Estimated by a model fitted to DFT

Crystal, Method, Remark, Work of separation [J m⁻²]
Cmc21 WP2(010) on P-3m1 PtSe2(0001), surrogate r2SCAN+rVV10, -, 0.35
CrO2(100) (P42/mnm)/MgTe2O5(001) (Pbcn) interface, surrogate r2SCAN+rVV10, this method failed a lab check: work of separation, 0.6
NdTe(100) (Fm-3m)/TiN(100) (Fm-3m) interface, surrogate r2SCAN+rVV10, -, 0.83
LaCuO3(11-20) (R-3c)/CaSe(100) (Fm-3m) interface, surrogate r2SCAN+rVV10, this method failed a lab check: work of separation, 1.18
Mg(0001) (P63/mmc)/Mn2Au(110) (I4/mmm) interface, surrogate r2SCAN+rVV10, -, 1.99
Ir3Ge7(100) (Im-3m)/NdSb(100) (Fm-3m) interface, surrogate r2SCAN+rVV10, -, 1.5
LaNi2(111) (Fd-3m)/Bi2TeO6(110) (Cmce) interface, surrogate r2SCAN+rVV10, this method failed a lab check: work of separation, 4.46
BaCeO3(010) (Pnma)/CaBr2(010) (Pnnm) interface, surrogate r2SCAN+rVV10, -, 0.61
La(0001) (P63/mmc)/Sr(0001) (P63/mmc) interface, surrogate r2SCAN+rVV10, -, 1.26
RhSi(100) (P213)/CdTe(100) (F-43m) interface, surrogate r2SCAN+rVV10, this method failed a lab check: work of separation, 1.03